Estimates for ideal, clean interfaces

We ran ML-predicted r2SCAN+rVV10 on cubic LaRu2 (111) on a tetragonal magnesium fluoride (101) substrate (remark: this method failed a lab check: work of separation) and found that its work of separation is 0.87 J/m².
When hexagonal aluminum diboride (0001) on a rhombohedral germanium telluride (11-20) substrate is calculated with ML-predicted r2SCAN+rVV10 (remark: this method failed a lab check: work of separation), the work of separation is 0.91 J/m².
When Pnma SrRuO3(010) on C2/c Cu6Sn5(001) is calculated with ML-predicted r2SCAN+rVV10, the work of separation is 1.71 J/m².
We ran ML-predicted r2SCAN+rVV10 on a film of strontium (001) on nickel monosilicide (011) (remark: this method has passed no lab check, and failed one on pairs that react) and found that its work of separation is 2.24 J/m².